Properties predicted by machine learning for possibly hypothetical materials.

We ran ML-DFT-r2SCAN on an Ir1 O7 P2(211) slab [P-1, No. 2] and found that its adsorption energy of H by r2SCAN is -1.5 eV. We ran an ML model of the study of adsorption in HSE06+D4 (starting from r2SCAN's structures) on the (201) surface of Fe2ReB2 [P4/mbm] and found that its adsorption energy of H by HSE06+D4 is -0.9 eV. We ran ML-DFT-r2SCAN on the (110) surface of BeCd2ZnTe4 [P-4m2] and found that its adsorption energy of H by r2SCAN is 1.3 eV. When an Al1 Sr2 Zn1(001) slab [Amm2, No. 38] is calculated with ML-BEEF-vdW, on RPBE's structures, the adsorption energy of S by BEEF-vdW is -2.9 eV. When an Au3 Nb12 Rh1(010) slab [Pmmm, No. 47] is calculated with ML-RPBE, the adsorption energy of S by RPBE is -3.2 eV. We ran ML-RPBE on a C1 Fe15 Ge2 Mo3 P2(201) slab [C2/m, No. 12] and found that its adsorption energy of N by RPBE is -0.9 eV. When the (100) surface of CaCdCl4 [P2/m] is calculated with ML-RPBE, the adsorption energy of N by RPBE is 2.8 eV. We ran ML-DFT-r2SCAN on a C2 Li1 V1(10-14) slab [R-3m, No. 166] and found that its adsorption energy of F by r2SCAN is -1.2 eV. When a Sb3 Sn1(0001) slab [R-3m, No. 166] is calculated with ML-RPBE, the adsorption energy of S by RPBE is 0.3 eV. When a Li5 Sb4 Si1(171) slab [C2/m, No. 12] is calculated with an ML model of the study of adsorption in HSE06 (starting from r2SCAN's structures), the adsorption energy of OH by HSE06 is -1.0 eV. We ran ML-RPBE on an Al1 Cu3(111) slab [Pm-3m, No. 221] and found that its adsorption energy of S by RPBE is -1.0 eV. We ran an ML model of the study of adsorption in HSE06 (starting from r2SCAN's structures) on the (101) surface of Pd4GeS2 [P4/nmm] and found that its adsorption energy of S by HSE06 is -0.4 eV. We ran an ML model of the study of adsorption in HSE06+D4 (starting from r2SCAN+rVV10's structures) on a Ba1 Co2 Ge2(001) slab [I4/mmm, No. 139] and found that its adsorption energy of O by HSE06+D4 is -0.3 eV. We ran ML-DFT-r2SCAN on a Cu1 La1 Nb2 Ni2 O12 Sr2(10-1) slab [P2_1, No. 4] and found that its adsorption energy of F by r2SCAN is -0.1 eV. When an orthorhombic perovskite SrRhO3(230) slab is calculated with ML-BEEF-vdW, on RPBE's structures, the adsorption energy of CO by BEEF-vdW is -1.5 eV. We ran ML-RPBE on a La1 O2 Y2(103) slab [I4/mmm, No. 139] and found that its adsorption energy of OH by RPBE is -2.3 eV. When a Ba7 Cu1 Pt7 V1(100) slab [P-1, No. 2] is calculated with an ML model of the study of adsorption in HSE06+D4 (starting from r2SCAN's structures), the adsorption energy of H by HSE06+D4 is -0.7 eV. When a Ge1 O2 Sr1(100) slab [Pbcm, No. 57] is calculated with an ML model of the study of adsorption in HSE06 (starting from r2SCAN's structures), the adsorption energy of F by HSE06 is 0.3 eV. We ran an ML model of the study of adsorption in HSE06 (starting from r2SCAN's structures) on an O9 Pr2 Y4(20-1) slab [P2_1/c, No. 14] and found that its adsorption energy of F by HSE06 is 0.0 eV. When the (110) surface of Ir2TaGa [Fm-3m] is calculated with ML-RPBE, the adsorption energy of N by RPBE is -0.8 eV. We ran ML-DFT-r2SCAN on a Co1 Pt7(100) slab [Fm-3m, No. 225] and found that its adsorption energy of O by r2SCAN is 0.9 eV. We ran an ML model of the study of adsorption in HSE06 (starting from r2SCAN+rVV10's structures) on a Nb3 Tc2(0001) slab [P-3m1, No. 164] and found that its adsorption energy of CO by HSE06 is -2.3 eV. We ran ML-RPBE on the (001) surface of MnNi4 [I4/m] and found that its adsorption energy of H by RPBE is -0.4 eV. We ran ML-DFT-r2SCAN on the (10-14) surface of Mn5GeB2 [R-3m] and found that its adsorption energy of H by r2SCAN is -0.7 eV. We ran an ML model of the study of adsorption in HSE06 (starting from r2SCAN's structures) on the (111) surface of VRh3 [Pm-3m] and found that its adsorption energy of CO by HSE06 is -2.1 eV. When a Be4 P8 Si3 Sn1(103) slab [P-4m2, No. 115] is calculated with an ML model of the study of adsorption in HSE06 (starting from r2SCAN's structures), the adsorption energy of O by HSE06 is -0.5 eV. When a Hg1 Po1 S2(0001) slab [R-3m, No. 166] is calculated with ML-RPBE, the adsorption energy of N by RPBE is 2.1 eV. We ran ML-RPBE on a Co5 Ru7(100) slab [C2/m, No. 12] and found that its adsorption energy of S by RPBE is -2.1 eV. When an Au1 Bi1 S2(0001) slab [P3_121, No. 152] is calculated with ML-DFT-r2SCAN, the adsorption energy of H by r2SCAN is 0.3 eV. We ran an ML model of the study of adsorption in HSE06+D4 (starting from r2SCAN's structures) on an ordered NiGa0.25Al0.75(30-32) slab [P6/mmm, No. 191] and found that its adsorption energy of CO by HSE06+D4 is -1.9 eV. When a Eu1 Ge2 Ir1(010) slab [Cmcm, No. 63] is calculated with ML-DFT-r2SCAN, the adsorption energy of COOH by r2SCAN is -1.4 eV. We ran ML-DFT-r2SCAN on an O3 P1 Rb1(100) slab [Pnma, No. 62] and found that its adsorption energy of H by r2SCAN is 1.6 eV.